Estimates for ideal, clean interfaces

ML-predicted r2SCAN+rVV10 run on α-V3S(110) deposited on cubic ScPtSb(110) (remark: this method failed a lab check: work of separation) finished: work of interfacial separation = 2.27 J/m2
ML-predicted r2SCAN+rVV10 run on Fd-3m YPt2(111) on I4/mcm CoSn2(110) finished: work of interfacial separation = 2.78 J/m2
ML-predicted r2SCAN+rVV10 run on rhombohedral KLaO2(10-14) deposited on cubic SrN2O6(110) finished: work of interfacial separation = 0.54 J/m2
ML-predicted r2SCAN+rVV10 run on Zn(0001) in contact with rock salt-type MgO(001) (remark: this method failed a lab check: a work of adhesion's change between two substrates) finished: work of separation (WoS) = 0.51 J/m2
ML-predicted r2SCAN+rVV10 run on monoclinic NbTe2(20-1) deposited on WC-type MoP(10-10) finished: work of interfacial separation = 0.62 J/m2
ML-predicted r2SCAN+rVV10 run on orthorhombic Co2Si(100) deposited on orthorhombic HfSi(210) finished: work of interfacial separation = 4.24 J/m2
ML-predicted r2SCAN+rVV10 run on rhombohedral RbLaS2(0001) deposited on cubic Cs2PbCl6(111) finished: work of interfacial separation = 0.42 J/m2
ML-predicted r2SCAN+rVV10 run on hexagonal Ta2AlC(0001) deposited on hexagonal Ni3N(0001) finished: work of interfacial separation = 5.82 J/m2
ML-predicted r2SCAN+rVV10 run on CsCl-type SmRh(100) deposited on orthorhombic Sr2SnS4(100) (remark: this method failed a lab check: work of separation) finished: work of interfacial separation = 1.83 J/m2
ML-predicted r2SCAN+rVV10 run on C15 ZrW2(100) deposited on cubic CoSi2(111) finished: work of interfacial separation = 4.25 J/m2
ML-predicted r2SCAN+rVV10 run on hexagonal LiPd(10-11) deposited on cubic ZnAl2O4(111) (remark: this method failed a lab check: work of separation) finished: work of interfacial separation = 3.22 J/m2
ML-predicted r2SCAN+rVV10 run on cubic TmAu(110) deposited on hexagonal Zr(0001) finished: work of interfacial separation = 2.88 J/m2
ML-predicted r2SCAN+rVV10 run on Au(001) in contact with ZrO2(001) (baddeleyite type) (remark: this method failed a lab check: a work of adhesion's change between two substrates) finished: work of separation (WoS) = 0.86 J/m2
ML-predicted r2SCAN+rVV10 run on CsCl-type SmRh(110) deposited on rock-salt LaBi(100) finished: work of interfacial separation = 1.54 J/m2
ML-predicted r2SCAN+rVV10 run on tetragonal Si3Ge(110) [diamond structure (100)] deposited on rhombohedral LaAlO3(01-12) finished: work of interfacial separation = 2.2 J/m2
ML-predicted r2SCAN+rVV10 run on α-V2C(111) deposited on trigonal HfTe2(0001) finished: work of interfacial separation = 1.61 J/m2
ML-predicted r2SCAN+rVV10 run on hexagonal Y5Ge3(0001) deposited on cubic Ir(100) finished: work of interfacial separation = 4.4 J/m2
ML-predicted r2SCAN+rVV10 run on rhombohedral PdCoO2(0001) deposited on rhombohedral Ga3PO7(11-20) (remark: this method failed a lab check: work of separation) finished: work of interfacial separation = 2.73 J/m2
ML-predicted r2SCAN+rVV10 run on tetragonal Mo5Si3(110) deposited on trirutile MgSb2O6(001) (remark: this method failed a lab check: work of separation) finished: work of interfacial separation = 3.5 J/m2
ML-predicted r2SCAN+rVV10 run on D0a TaNi3(001) deposited on L21 Co2FeAl(111) finished: work of interfacial separation = 3.9 J/m2
ML-predicted r2SCAN+rVV10 run on P63/mmc Zr(0001) on Fm-3m CaF2(111) (remark: this method failed a lab check: work of separation) finished: work of interfacial separation = 0.67 J/m2
ML-predicted r2SCAN+rVV10 run on bcc Li(100) deposited on cubic FeS2(100) (remark: this method failed a lab check: work of separation) finished: work of interfacial separation = 1.71 J/m2
ML-predicted r2SCAN+rVV10 run on cubic LuRh2(110) deposited on rhombohedral NaInS2(10-14) (remark: this method failed a lab check: work of separation) finished: work of interfacial separation = 1.71 J/m2
ML-predicted r2SCAN+rVV10 run on L10 MnPt(001) deposited on Ruddlesden-Popper Ba2ZrS4(001) (remark: this method failed a lab check: work of separation) finished: work of interfacial separation = 1.23 J/m2